Surrogate-model predictions

According to surrogate HSE06, the Fe_Hf-Ti_Hf complex in monoclinic HfO2 (remark: shallow levels aren't counted) has a distance of the 0/-1 level below the conduction band of 4.55 eV.